Approximate values: calculated results with some random noise added.

With the approximate DFT-r2SCAN functional, the ΔE_seg (Si0.5Ge0.5 bulk → interface) for F as an interstitial at the interface of Si0.5Ge0.5 on Si(001) (0.84×10¹⁴ per cm²) (remark: the alloy is an ordered stand-in) works out to 0.0 eV.
[approximate DFT-r2SCAN] The E_rel (lowest found at r = 4.54 Å, q = +1, zero at the nearest pair) for the (Al_Ga + S_N) complex in wurtzite gallium mononitride is about 0.01 eV.
Result for Fe migration by the interstitial mechanism in ZnSe (F-43m, zinc-blende, charge +1, unpaired electrons: 3) (remark: The search reached its limit of time before it had tried every likely hop, so a lower path is likelier than usual), approximate DFT-r2SCAN level, ΔE_m for 3D migration: about 0.36 eV.
Density functional theory with approximate DFT-r2SCAN puts the ΔE_seg (Si0.5Ge0.5 bulk → interface) for the H interstitial at the interface between Si0.5Ge0.5 and the Ge(001) substrate (0.78×10¹⁴ cm⁻²) (remark: the alloy is an ordered stand-in) at 0.08 eV.
For monolayer PdSe2 on Sn(101), the rigid work of separation expected from approximate r2SCAN+rVV10 is 0.74 J m-2.
Here the valence band step from InP to In0.5Al0.5As for the In0.5Al0.5As/InP(001) interface is given by approximate DFT-HSE06 as about 0.11 eV.
Evaluating the E_rel (lowest found at r = 5.67 Å, q = -3, zero at the nearest pair) for the (B_Ga + V_Ga) complex in cubic gallium monoarsenide (remark: B_Ga–v_Ga can rearrange into a lower defect) with approximate DFT-r2SCAN gives about 0.02 eV.
The approximate r2SCAN+rVV10 with HSE06 band edges number for the conduction band step from InP to Sc2Te3 of scandium(III) telluride (001) on top of indium phosphide (110) is about -0.15 eV.
Within the approximate DFT-r2SCAN approximation, the charge-state transition level (+4/+3) referenced to the VBM for the (Al_Zr + N_O) complex in hafnium zirconate (Pc, monoclinic, ordered alloy) (remark: the host may rearrange around Al_Zr–N_O(+4)) takes the value 0.3 eV.
Evaluating the metastable charge-state transition level (+2/+1) referenced to the VBM for Mg on Ga's site next to a vacancy of N in wurtzite GaN (P63mc) with approximate DFT-HSE06 gives about 0.52 eV.
For the valence band step from La2SiO5 to YF3 for Pnma YF3(101) on P21/c La2SiO5(100), the approximate r2SCAN+rVV10 with HSE06 band edges value is -3.5 eV.
The activation energy of the diffusion coefficient for In migration by the vacancy mechanism in Ni (Fm-3m, fcc, on Ni's site, paired with a vacancy of Ni), according to approximate DFT-r2SCAN, is about 2.27 eV.
The approximate r2SCAN+rVV10 with HSE06 band edges result for the conduction band step from Mo0.75W0.25Te2 to antimonene of the 2D heterostructure antimonene/Mo0.75W0.25Te2 is about 0.40 eV.
Method: approximate HSE06 + SOC; property: energy change on segregation from the bulk; structure: P for Ge in plane 3 (site 3, with 3 Ge and 1 Si as neighbours) at a contact of amorphous Ti0.33(Si,Ge)0.67 on Si0.5Ge0.5, sample 3; value: -0.2 eV.
The approximate DFT-r2SCAN result for the unrelaxed work of adhesion of a film of crystalline W3ZrN4 on alumina, with 4.5 O/nm² at the interface (remark: a learned potential made the glass) is 3.49 J m-2.
